Calculated results with some random noise added

formula; symmetry; case; method; remark; result
HZO; No. 7; Y(Hf)–W(Hf) complex, alloy with ordered site occupancy; approximate DFT-HSE06; "some electrons of W_Hf–Y_Hf(-4) may be the host's own; some electrons of W_Hf–Y_Hf(-5) may be the host's own; W_Hf–Y_Hf(-5) may not be converged"; transition level (4-/5-) above Ev 5.59 eV
cubic scandia; -; Zr(Sc)–Zr(Sc) complex; approximate DFT-HSE06; -; transition level (2+/0) above Ev 4.76 eV
m-hafnia; -; V(O)–Sc(Hf) complex; approximate DFT-HSE06; -; acceptor level (0/-) above Ev 5.18 eV
cassiterite (tin dioxide); -; H(i)–Ga(Sn) complex; approximate DFT-HSE06; -; donor level (+/0) above Ev 0.19 eV